Values estimated by a neural network for possibly hypothetical materials (not simulated directly):

| formula | space group | functional | remark | largest atomic moment [μB] |
|---|---|---|---|---|
| Cu5GaP | P1 | ML-r²SCAN+rVV10 | - | 0.21 |
| SiV4O5 | P1 | ML-r²SCAN+U | - | 2.1 |
| NdMn6Pb7 | R3m | ML-r²SCAN | 4f moments left out | 4 |
| KGeIr5O11 | P4mm | ML-r²SCAN | - | 0.23 |
| Cs3Ti3Cr3CoO12 | P321 | ML-r²SCAN+U | - | 2.7 |
| Ca2EuAs2 | C2/m | ML-r²SCAN+U | - | 7 |
| AgMo(PO4)F2 | P212121 | ML-r²SCAN+U | - | 1.1 |
| Ru2RhSn3 | P212121 | ML-r²SCAN | - | 0.38 |
| CrTeSe4 | P2/m | ML-r²SCAN+rVV10 | - | 2.7 |
| MnCoNiGe2 | P3m1 | ML-r²SCAN | - | 3.6 |
| Bi2Re2O9 | I4/mmm | ML-r²SCAN | - | 0.26 |
| Li2CrVO4 | C2/m | ML-r²SCAN+rVV10 | - | 2.3 |
| La5In2Ru2Pt4Rh | Pbam | ML-r²SCAN+rVV10 | - | 0.4 |
| Al6TiReSi16O42(O2)3 | P1 | ML-r²SCAN+rVV10 | - | 0.7 |
| Gd2Nb2Te2PtO3 | R3m | ML-r²SCAN | - | 7 |
| EuFe3Si7 | Cmm2 | ML-r²SCAN+rVV10 | - | 7 |